* amorphous Sr53Zr47 oxynitride with 37% N: ML-r²SCAN+rVV10 (remark: a learned potential made the glass) modulus of elasticity in tension 76 GPa
* amorphous Si0.81Ta0.19OxNy (N/(N+O) = 0.11): ML-r²SCAN+rVV10 (remark: a learned potential made the glass) modulus of elasticity in tension 80 GPa
* amorphous Co23Fe43In5P29: ML-r²SCAN (remark: a learned potential made the glass; the modulus is about 15% above a fully relaxed glass's) modulus of elasticity in tension 146 GPa
* amorphous B59Fe10Ta31 (1.849 g/cm3): ML-r²SCAN+rVV10 (remark: a learned potential made the glass) modulus of elasticity in tension 229 GPa